Surrogate-model predictions

Formula, Case, Method, Remark, (0/−1) charge transition level below the CBM [eV]
baddeleyite-type HfO₂, pair made of interstitial O and interstitial Fe (Oᵢ–Feᵢ), ML-predicted hybrid DFT (HSE06), shallow levels aren't counted, 2.56
hexagonal BN, pair made of interstitial Mn and interstitial Be (Mnᵢ–Beᵢ), ML-estimated hybrid DFT (HSE06), shallow levels aren't counted, 0.26